{"formula": "AlP1−xSbx (x = 0.9375)/AlxGa1−xAs (x = 0.4375) heterojunction, (001) orientation, at the in-plane lattice constant of InP", "xc": "ML-HSE06 + spin-orbit coupling", "remark": "this method failed a lab check", "conduction band offset E_c(Al0.4375Ga0.5625As) − E_c(AlP0.0625Sb0.9375) [eV]": -0.22}
{"formula": "BiYS3", "sg": "R3c", "case": "S vacancy diffusion, ion charge: -2, path: the easiest", "xc": "ML-HSE06 on a learned potential's paths", "E_mig [eV]": 0.57}